Predictions of a model fitted to DFT for materials that may not exist:

[ML-r²SCAN] Mn2SnS4 (space group Cmmm) (remark: without LO-TO splitting): top zone-centre optical mode = 320 cm⁻¹
[ML-r2SCAN+U] Y2FeTaO7 (space group Imma) (remark: without LO-TO splitting): top zone-centre optical mode = 835 cm⁻¹
[ML-PBEsol+U] CaTiO3 (space group Pnma) (remark: without LO-TO splitting): top zone-centre optical mode = 809 cm⁻¹
[ML-r²SCAN] Ca5Sb2SO (space group Cc) (remark: without LO-TO splitting): top zone-centre optical mode = 418 cm⁻¹
[ML-r2SCAN+rVV10] AgIn3P2O2 (space group P-4m2) (remark: without LO-TO splitting): top zone-centre optical mode = 508 cm⁻¹
[ML-r2SCAN+U] Fe5Sn8 (space group C2/m) (remark: without LO-TO splitting): top zone-centre optical mode = 247 cm⁻¹
[ML-r²SCAN] Ag6SiO4(TeO4) (space group I41/amd) (remark: without LO-TO splitting): top zone-centre optical mode = 909 cm⁻¹
[ML-r2SCAN+rVV10] BiCl2Br (space group Pmna) (remark: without LO-TO splitting): top zone-centre optical mode = 249 cm⁻¹
[ML-r²SCAN] Ca3WO6 (space group C2/m) (remark: without LO-TO splitting): top zone-centre optical mode = 820 cm⁻¹
[ML-r²SCAN] Ti2C (space group Pbcn) (remark: without LO-TO splitting): top zone-centre optical mode = 680 cm⁻¹
[ML-r2SCAN+rVV10] CsKTiSe3 (space group C2/m) (remark: without LO-TO splitting): top zone-centre optical mode = 363 cm⁻¹
[ML-r²SCAN] PtCo6Al5 (space group Cmmm) (remark: without LO-TO splitting): top zone-centre optical mode = 409 cm⁻¹